rhombohedral Mn4YF10 [R-3m] was studied in ML-r2SCAN+U, where its m* of holes parallel to the (001) plane equals 6.4 m_e.
Nb6WBi [Pm-3] was studied in ML-r2SCAN, where its transverse sound velocity equals 2.72 km/s.
Within ML-r2SCAN with spin–orbit coupling, cubic KLi3Ta4O12 [Im-3] is found to have a spin-splitting coefficient α_VB of 0.0000 eV Å.
Within ML-r2SCAN, monoclinic YCo2Au3 [Pc] is found to have an estimated band-gap energy (incl. SOC) of 0.00 eV.